Predictions of a model fitted to DFT for materials that may not exist

Within an ML model of the study of a defect (r²SCAN, against HSE06's band edges), S vacancy in Ca3B2Cl2S2 in R-3m (remark: further charges may be stable) is found to have a defect's formation energy in mid-gap, under the growth that favours it of 2.11 eV.
Within ML-DFT (r2SCAN), Zr16CrCo5Au4 in P4/mmm is found to have a plasma frequency of 2.38 eV.
A Br-on-O substitution in cubic burnt lime in Fm-3m was studied in ML-r²SCAN with HSE06 band edges (remark: further charges may be stable), where its transition level above valence band (+1/0) equals 5.29 eV.
monoclinic Mn2Al10O19 in Pm was studied in ML-r²SCAN+rVV10, where its shear modulus equals 102 GPa.
Within ML-r²SCAN+rVV10 with HSE06 band edges, Ag (100) [Fm-3m]/BaAu2P4 (011) [Fddd] (remark: this method failed a lab check) is found to have an electron barrier of 0.45 eV.
Within ML-r²SCAN+rVV10, PdSnSe in P213 (remark: without LO-TO splitting) is found to have a highest zone-center phonon of 209 cm⁻¹.
Within an ML model of the study of adsorption in HSE06+D4 (starting from r²SCAN's structures), the (11-20) trigonal WTaSe4 surface in P3m1 is found to have an adsorption energy of H by HSE06+D4 of -0.80 eV.
trigonal In2TlKSe6 in P-3 was studied in ML-r²SCAN+rVV10, where its electron effective mass equals 0.35 electron masses.